# Learned estimates of DFT results for known or invented materials (not calculations)

Within ML-r2SCAN+rVV10, C2/c Ba2ZnO3(001) on Fd-3m TiW(111) [bcc (111)] (remark: this method failed a lab check) is found to have a work of separation of 2.5 J/m².
the TiN(110)/single-layer MoSe$_2$ contact was studied in ML-r2SCAN+rVV10 with HSE06 band edges (remark: this method failed a lab check), where its electron barrier equals 0.4 eV.